Ga33Ge27Si9Te4Se27 glass; ML-r2SCAN+D3 (remark: a learned potential made the glass); predicted gap without tail states: 1.54 eV
NiSrGe in F-43m, #216; ML-DFT-HSE06; predicted band gap: 0.00 eV
(11-1)-oriented Al2O2Se surface in Imm2, #44, from the bulk band edges; ML-DFT-HSE06; ionization potential: 7.30 eV
LaTi3AlCu11 in Pma2, #28; ML-DFT-r2SCAN; predicted band gap: 0.00 eV